- tetragonal Sr4MgGa2O6S2 (P-4m2): ML-r²SCAN K_0 90 GPa
- orthorhombic Mg-In-Ga-Sn compound MgIn2GaSn2 (Ibam): ML-r²SCAN modulus of elasticity in shear 9.8 GPa
- orthorhombic strontium bismuth sulfide SrBi2S4 (Cmcm): ML-r2SCAN+rVV10 m_e* 0.30 mₑ
- I4/mcm TiSb2(110) on Fm-3m SrS(100): ML-r2SCAN+rVV10 with HSE06 band edges (remark: this method failed a lab check) Schottky barrier to the conduction band 1.43 eV
- La2AlSb3O9 (I-4m2): ML-r2SCAN+rVV10 (remark: without LO-TO splitting) maximum zone-center phonon frequency (no LO-TO splitting) 819 cm-1
- orthorhombic Ba5CaMg6Sc2Fe12Pb10 (Immm): ML-r²SCAN K_0 48.1 GPa
- amorphous 23.5P2O5-45.7HfO2-30.9SiO2 (mol%): ML-r2SCAN+rVV10 (remark: a learned potential made the glass) density ρ 4.47 g/cm^3
- amorphous 37Ta2O5-35.6ZrO2-20.5ZnO-6.8MgO (mol%): ML-r2SCAN+rVV10 (remark: a learned potential made the glass) density ρ 6.95 g/cm^3
- BaO(001) (rock salt type) covered by Zn(0001): ML-r2SCAN+rVV10 with HSE06 band edges Schottky barrier to the conduction band 1.25 eV
- cubic iridium (Ir) (Fm-3m), dilute solid solution of selenium: ML-r²SCAN solution energy referenced to the solute's elemental chemical potential 2.83 eV
- interface of Al0.1875Ga0.8125As0.8125Sb0.1875 with InxAl1−xP (x = 0.3125), (110) orientation, at the in-plane lattice constant of GaAs: ML-HSE06 + SOC (remark: this method failed a lab check) hole barrier from the first layer into the second layer 1.04 eV
- amorphous 53.7TiO2-32ZrO2-14.3Nb2O5 (mol%): ML-r²SCAN (remark: a learned potential made the glass) static relative permittivity 26.8